Read every value below as a machine-learned estimate of what the stated method would give, not as a calculation or measurement. Some random noise has been added.

For the (Cᵢ–Nbᵢ) defect complex in zinc-blende SiC, ML-HSE06 gives the complex binding energy (neutral pair from neutral constituents, > 0 is attractive) as 2.0 eV.
[ML-HSE06] The binding energy of the complex for neutral defects (positive if bound) for a defect pair of a Ge-on-Si substitution and the Cr interstitial (Ge_Si–Cr_i) in 4H-SiC is 1.0 eV.
Based on ML-HSE06, the complex binding energy (neutral defects, positive means attraction) for chromium at an interstitial site adjacent to tungsten at an interstitial site (Cr_i–W_i) in CuAu-I ordered GaInAs2 (P-4m2, long-range-ordered alloy) is estimated at about 2.7 eV.
Turning to a defect pair of Cl incorporated on the O sublattice and the Al interstitial in C-type scandium oxide, the ML-HSE06 binding energy (positive if they attract) (between neutral defects) amounts to -1.18 eV.
In the ML-HSE06 description of a defect pair of Nb in an interstitial position and a Bi atom occupying a C lattice site in 3C-SiC (F4̄3m), the binding energy Eb for neutral defects (positive means attraction) is 0.3 eV.
Based on ML-HSE06, the binding energy (positive if they attract) (between neutral defects) for interstitial F complexed with interstitial Ag in zinc-blende BN is estimated at 4.05 eV.
For the pair binding energy for neutral pair from neutral constituents (energy released on pairing) of Te on O's site next to interstitial Cl in wurtzite BeO (P63mc), ML-HSE06 yields about -0.1 eV.
For the binding energy E_b for neutral defects (isolated defects minus complex) for the V_Zn-Cl_S associate in cubic ZnS, the ML-HSE06 value is 4.0 eV.
The table lists the ML-HSE06 binding energy (positive if they attract) (between neutral defects) for arsenic incorporated on the tellurium sublattice adjacent to chromium incorporated on the cadmium sublattice in CdTe as about 1.74 eV.
ML-HSE06 predicts the binding energy (positive if they attract) (between neutral defects) for an interstitial Mn atom complexed with Si-site Cr in zircon (ZrSiO$_{4}$) to be 4.7 eV.
